# Surrogate-model predictions for real and hypothetical materials (not first-principles results)

- V2C on AlGaSb2(001): ML-DFT (r2SCAN) interfacial energy 1.44 J/m^2
- WB/Si(001), with interfacial In: ML-DFT (r2SCAN) interfacial energy 1.79 J/m^2
- ScRh/AlGaSb$_2$(110): ML-DFT (r2SCAN) interfacial energy 0.37 J/m^2
- HfAl$_3$/diamond(001): ML-DFT (r2SCAN) interfacial energy 3.70 J/m^2
- TiC/N-terminated diamond(001): ML-DFT (r2SCAN) interfacial energy 2.07 J/m^2
- LaNi2 on O-terminated diamond(110): ML-DFT (r2SCAN) interfacial energy -2.21 J/m^2
- ScGa$_2$/AlP(001): ML-DFT (r2SCAN) interfacial energy 0.50 J/m^2
- CoPt/AlGaSb$_2$(001): ML-DFT (r2SCAN) interfacial energy -0.20 J/m^2
- Ta$_2$Co/SiGe(110): ML-DFT (r2SCAN) interfacial energy 0.55 J/m^2
- Pd/InAs(001): ML-DFT (r2SCAN) interfacial energy -0.88 J/m^2
- Ta3Sn on F-terminated diamond(001): ML-DFT (r2SCAN) interfacial energy -2.26 J/m^2
- HfMo2 on CdSe(10-10): ML-DFT (r2SCAN) interfacial energy 0.45 J/m^2
- V$_3$Pt/InGaP$_2$(001): ML-DFT (r2SCAN) interfacial energy 0.43 J/m^2
- ZrIr$_2$/Si(110): ML-DFT (r2SCAN) interfacial energy -0.10 J/m^2
- ErAu$_2$/In$_2$AsP(001): ML-DFT (r2SCAN) interfacial energy 0.22 J/m^2
- La$_2$Sn$_5$/CdTe(001): ML-DFT (r2SCAN) interfacial energy -0.41 J/m^2